Values estimated by a neural network for materials that may not exist (not first-principles results).

ML-HSE run on Ba2Ni(PO4)2 (space group C2/m, no. 12) finished: ε_inf = 2.76
ML-r²SCAN run on LiBeAsO4 (space group R3, no. 146) finished: ε_inf = 2.78
ML-r²SCAN run on potassium lithium titanium sulfide (KLiTiS3) (space group C2/c, no. 15) finished: ε_inf = 5.65
ML-r²SCAN run on lithium copper zirconium oxide (LiCu3Zr2O6) (space group C2/m, no. 12) finished: electronic dielectric permittivity ε_el (r2SCAN meta-GGA) = 5.16
ML-r2SCAN+U and HSE06 run on iron titanium fluoride (FeTiF6) (space group P-1, no. 2) finished: ε_inf = 2.48
ML-r²SCAN run on Na3GaB4O9 (space group P21/m) finished: ε_inf = 2.52
ML-r²SCAN run on Na2Li2HfZrF12 (space group Amm2) finished: ε_inf = 2.17
ML-HSE run on Er2Cu2O5 (space group Pna21) finished: ε_inf = 4.05